Estimates for ideal, clean interfaces

C2/c BiO2(100) on R-3m RbLuO2(0001) was studied in ML-predicted r2SCAN+rVV10, where its work of separation W_sep equals 1 J/m^2.
Pnma Pt3Ge2(001) on Pmn21 Cu2MgSiS4(010) was studied in ML-predicted r2SCAN+rVV10 (remark: this method failed a lab check: work of separation), where its work of separation W_sep equals 0.6 J/m^2.
Cmcm ScGe(001) on Pm-3m MgPd(111) was studied in ML-predicted r2SCAN+rVV10, where its work of separation W_sep equals 2.7 J/m^2.
Within ML-predicted r2SCAN+rVV10, a film of Al(110) on WC(112̄0) is found to have a work of separation W_sep of 3.6 J/m^2.
Within ML-predicted r2SCAN+rVV10, Pm-3m ZrRu(110) on I4/mmm MoSi2(110) is found to have a work of separation W_sep of 4.1 J/m^2.
Within ML-predicted r2SCAN+rVV10, a film of Pt(110) on Co₂FeAl(110) is found to have a work of separation W_sep of 4.8 J/m^2.
Within ML-predicted r2SCAN+rVV10, a film of AlInP₂(100) [zincblende (110)] on ZnAl₂S₄(110) is found to have a work of separation W_sep of 0.7 J/m^2.
Within ML-predicted r2SCAN+rVV10, a film of PdCoO₂(011̄2) on VB(001) is found to have a work of separation W_sep of 3.4 J/m^2.
a film of ThTe(100) on ScPt(111) was studied in ML-predicted r2SCAN+rVV10, where its work of separation W_sep equals 3.7 J/m^2.
Within ML-predicted r2SCAN+rVV10, R-3m PdCoO2(01-12) on P3121 Te(10-10) (remark: this method failed a lab check: work of separation) is found to have a work of separation W_sep of 0.8 J/m^2.
a film of Ni₂B(101) on CoB(001) was studied in ML-predicted r2SCAN+rVV10, where its work of separation W_sep equals 4.6 J/m^2.
Within ML-predicted r2SCAN+rVV10, P42/mnm MoO2(100) on P-1 In4Sn3O12(001) (remark: this method failed a lab check: work of separation) is found to have a work of separation W_sep of 1.9 J/m^2.
a film of PbS(110) on GeS(001) was studied in ML-predicted r2SCAN+rVV10, where its work of separation W_sep equals 0.4 J/m^2.
Within ML-predicted r2SCAN+rVV10, Pnnm Zr2Se(010) on P-3m1 Sb2Te(0001) is found to have a work of separation W_sep of 1.8 J/m^2.
P63/mmc TaS2(0001) on P6/mmm ThNi2(10-10) was studied in ML-predicted r2SCAN+rVV10, where its work of separation W_sep equals 2.6 J/m^2.
Within ML-predicted r2SCAN+rVV10, a film of CoB(110) on Ge(110) (remark: this method failed a lab check: work of separation) is found to have a work of separation W_sep of 3.2 J/m^2.
Within ML-predicted r2SCAN+rVV10, a film of Hf₂Te(001) on ZrB₂(101̄1) is found to have a work of separation W_sep of 1.8 J/m^2.
a film of TiB₂(0001) on LiNbO₂(0001) was studied in ML-predicted r2SCAN+rVV10 (remark: this method failed a lab check: work of separation), where its work of separation W_sep equals 1.8 J/m^2.
Within ML-predicted r2SCAN+rVV10, a film of NaScO₂(0001) on Sr₃V₂O₈(0001) is found to have a work of separation W_sep of 1.6 J/m^2.
Pm-3m YMg(100) on I41md NbP(101) was studied in ML-predicted r2SCAN+rVV10, where its work of separation W_sep equals 3.5 J/m^2.
Within ML-predicted r2SCAN+rVV10, a film of Cu(100) on Rb₂O(111) (remark: this method failed a lab check: work of separation) is found to have a work of separation W_sep of 0.5 J/m^2.
Within ML-predicted r2SCAN+rVV10, a film of HoTl(100) on RuO₂(100) is found to have a work of separation W_sep of 5.5 J/m^2.
a film of TbMg(100) on Zr₃O(101̄1) was studied in ML-predicted r2SCAN+rVV10, where its work of separation W_sep equals 2.6 J/m^2.
a film of Ti₂InN(0001) on CdP₂(100) was studied in ML-predicted r2SCAN+rVV10 (remark: this method failed a lab check: work of separation), where its work of separation W_sep equals 2.5 J/m^2.